# Surrogate-model predictions for possibly hypothetical materials (not calculations)

Calculations on GaAs(110) covered by RhTe₂ with ML-DFT (r2SCAN) yield an interface energy per unit area of 0.7 J/m².

Calculations on the Im3̄m Ta(100)/I2₁3 Hg₃S₂Cl₂(100) contact with ML-r2SCAN+rVV10 with HSE06 band edges (remark: this method failed a lab check) yield a Schottky barrier height for electrons of 0.7 eV.